Estimates, from a fitted model

For each compound: ML-estimated work function φ [electron volts]; ML-estimated atomic volume [Å^3]
B₁.₉₆Bi₀.₀₄O₃ is 5.35 9.85
trigonal Cu₂CdAs₂ [P3̄m1, No. 164] is 4.69 17.64
Lu0.6Dy0.4 is 3.23 30.1
TaSi is 4.57 15.13
Ga₃Nd is 3.87 20.5
orthorhombic Cr₇O₃ [Pbca, No. 61] is 4.23 10.95
MnPO₃ is 4.89 11.83
SnGe₂Se₆ is 5.32 28.0
SnErLiO₃ is 4.35 14.45
NaS3 is 4.79 23.3
PrB5.8113Ga0.0587 is 3.07 10.16
CeGa₀.₁₂₄B₆.₀₇₆ is 2.69 10.21
cubic HoTe₆ [Pm3̄m, No. 221] is 4.75 32.9
As₀.₈₉Sb₀.₁₁ is 4.76 22.7